Predictions of a model fitted to DFT for possibly hypothetical materials (not calculations):

Q: What does ML-r²SCAN give for a hafnium carbide/c-BN(110) Schottky junction?
A: The interface energy E_int is 3.66 J m⁻².

Task: estimate the ML-r2SCAN+rVV10 result for the monoclinic CuAl(001)/triclinic magnesium pyrovanadate (010) interface (remark: this method failed a lab check).
Answer: work of separation W_sep 1.24 J m⁻²

Task: estimate the ML-HSE06 on a learned potential's paths result for interstitial indium diffusion in In7AlP8 (F-43m, no. 216) (ion charge: 3, path: the easiest).
Answer: migration energy ΔE_m 1.01 eV

Task: estimate the ML-r²SCAN result for Sr5Cu2In (Pc, no. 7).
Answer: formation energy from the elements -0.13 eV per atom

Task: estimate the ML-r2SCAN with HSE06 band edges result for a Mg_Li center in LiBeP (P4/nmm, no. 129) (in the growth that favours it most) (remark: further charges may be stable).
Answer: energy of defect formation with the Fermi level at the gap centre 0.60 eV

Task: estimate the ML-r²SCAN result for Hf10Ge6C (P-31m, no. 162).
Answer: Drude plasma energy ħΩ_p 2.76 eV

Q: What does ML-r2SCAN+D3 give for a-Te44As22Se18Ga16 (remark: a learned potential made the glass)?
A: The predicted gap without tail states is 1.14 eV.

Task: estimate the ML-HSE06+SOC result for the junction between In0.75Al0.1875Ga0.0625P and indium phosphide on a (001) In0.75Al0.25As substrate (remark: this method failed a lab check).
Answer: conduction band offset of InP with respect to In0.75Al0.1875Ga0.0625P -0.22 eV